rhombohedral BaB2Se6 (R-3), interchange of one B atom and one Se atom, charge: 0 by ML-r²SCAN+rVV10 → energy cost of swapping two nearby atoms 3.72 eV
triclinic Sb6CoO12 (P-1) by ML-r²SCAN → ΔHf -1.37 eV per atom
monoclinic InAg3S3 (P2_1/m) by ML-r²SCAN → bulk elastic modulus 54 GPa
B-terminated aluminium diboride-structured VB2(0001) with a La(111) overlayer by ML-r²SCAN+rVV10 (remark: this method failed a lab check) → interfacial cleavage energy 4.11 J/m²
tetragonal Sn2SbTe (P4/mmm) by ML-r²SCAN → electron-phonon resistivity at 300 K 23.1 micro-ohm cm
SrSi on ZnO(0001) by ML-r²SCAN with HSE06 band edges (remark: this method failed a lab check) → ΦBn -0.84 eV
hexagonal titanium (P6_3/mmc), dilute Ag dopant by ML-r²SCAN → heat of solution ΔH_sol from the pure element 0.43 eV
monoclinic RhLiS4 (010) surface (P2_1/c) by ML-r²SCAN → ΔE_H* (r2SCAN) 0.05 eV
monolayer SnS on Ni(111) by ML-r²SCAN+rVV10 → unrelaxed work of separation W_sep 1.68 J/m²
La0.68Ga0.2Ta0.12O1.023N0.398 glass by ML-r²SCAN (remark: a learned potential made the glass) → estimated Eg (with band tails) 2.85 eV
orthorhombic Zn2PI (Pna2_1), temperature: 300 by ML-r²SCAN+rVV10 → mean κ_lat at 300 K with no phonon–isotope scattering (r2SCAN phonon BTE) 0.87 W/mK
BeGaAlSe4 (I-4), (103) surface, from the bulk band edges by ML-HSE06 → ionization potential 6.87 eV
monoclinic Mn3Tb (100) surface (P2_1/m) by ML-r²SCAN → WF 3.04 eV
IrSn on Si(110) by ML-r²SCAN with HSE06 band edges (remark: this method failed a lab check) → ΦBn 0.64 eV
NbIr(101) [P4/mmm] deposited on BaAl2O4(0001) [P6_322] by ML-r²SCAN+rVV10 with HSE06 band edges (remark: this method failed a lab check) → ΦBn 1.27 eV
AgZnGaTe3 (Cm), Zn on Ga's site by ML-r²SCAN+rVV10 with HSE06 band edges (remark: further charges may be stable) → (0/-1) defect level above the top of the valence band 0.02 eV
TiAl(110) [P4/mmm]/CaIr2P2(10-10) [P3_221] interface by ML-r²SCAN+rVV10 (remark: this method failed a lab check) → work of separation (WoS) 2.74 J/m²
44B2O3–32In2O3–24Ga2O3 glass (mol%) by ML-r²SCAN+rVV10 (remark: a learned potential made the glass) → E-modulus 84 GPa
cubic MoRb3F6 (Fm-3m) by ML-r²SCAN+U → me* 0.54 m₀
orthorhombic Ir3Ni3In6Zr3Hf5 (Pbcm) by ML-r²SCAN → bulk elastic modulus 140 GPa
orthorhombic PdZr2C (Cmcm) by ML-r²SCAN → ΔHf -0.81 eV per atom
tetragonal Ga2CuRh (001) surface (P4_222) by ML-r²SCAN+rVV10 → WF 4.58 eV
SrTe(100) [Fm-3m] with a CaO(100) [Fm-3m] overlayer by ML-r²SCAN+rVV10 with HSE06 band edges → VBO (film relative to the substrate) -1.54 eV
amorphous Hf0.8Sm0.2O1.9 on monolayer WS2 by ML-r²SCAN with hybrid band edges (remark: a learned potential made the glass; this method failed a lab check; 4f levels left out) → CBO (insulator relative to the semiconductor) 2.26 eV